AgDy2SbTe2 (#119) by ML-r²SCAN+rVV10 → Tr(κL)/3 of the isotopically pure material at 300 K (BTE, r2SCAN functional) 2.49 W/(m·K)
Sr9Fe3Ge2Se16 (#8), evaluated at temperature T = 300 K by ML-r²SCAN+rVV10 → isotope-pure lattice thermal conductivity (LTC) 0.64 W/(m·K)
LiHgInF6 (#58), evaluated at temperature T = 300 K by ML-r²SCAN → isotope-pure lattice thermal conductivity (LTC) 1.46 W/(m·K)
GeTa3O6 (R-3), at 300 K by ML-r²SCAN+U → isotope-pure lattice thermal conductivity (LTC) 5.1 W/(m·K)
Sr2TbMgV2O9 (Ima2), at 300 K by ML-r²SCAN+U → isotope-pure lattice thermal conductivity (LTC) 2.66 W/(m·K)
NaLiCr4O8F10 (I4/mmm), temperature: 300 by ML-r²SCAN+rVV10 → Tr(κL)/3 of the isotopically pure material at 300 K (BTE, r2SCAN functional) 1.13 W/(m·K)
BaY3Zn6Hg3Se15S4 (#4), evaluated at temperature T = 300 K by ML-r²SCAN+rVV10 → isotope-pure lattice thermal conductivity (LTC) 0.64 W/(m·K)
Be4TeO3 (#215), temperature: 300 by ML-r²SCAN+rVV10 → Tr(κL)/3 of the isotopically pure material at 300 K (BTE, r2SCAN functional) 54 W/(m·K)
Na2InTiS4 (#10) by ML-r²SCAN+rVV10 → Tr(κL)/3 of the isotopically pure material at 300 K (BTE, r2SCAN functional) 2.60 W/(m·K)
La2Bi3Mo10F55 (#2), evaluated at temperature T = 300 K by ML-r²SCAN+U → isotope-pure lattice thermal conductivity (LTC) 0.83 W/(m·K)
CsKBiAsO4 (#57), temperature: 300 by ML-r²SCAN → Tr(κL)/3 of the isotopically pure material at 300 K (BTE, r2SCAN functional) 0.81 W/(m·K)
FeIn2Te4 (#8) by ML-r²SCAN+rVV10 → Tr(κL)/3 of the isotopically pure material at 300 K (BTE, r2SCAN functional) 2.07 W/(m·K)
LaPaO4 (#166), temperature: 300 by ML-r²SCAN → Tr(κL)/3 of the isotopically pure material at 300 K (BTE, r2SCAN functional) 8.7 W/(m·K)
NiIr2Pb6Se10 (#147), evaluated at temperature T = 300 K by ML-r²SCAN+rVV10 → isotope-pure lattice thermal conductivity (LTC) 0.71 W/(m·K)
BaSr3Y2Co6O16 (#62) by ML-r²SCAN → Tr(κL)/3 of the isotopically pure material at 300 K (BTE, r2SCAN functional) 3.5 W/(m·K)
CuBa2InSe4 (Cm) by ML-r²SCAN+rVV10 → Tr(κL)/3 of the isotopically pure material at 300 K (BTE, r2SCAN functional) 0.86 W/(m·K)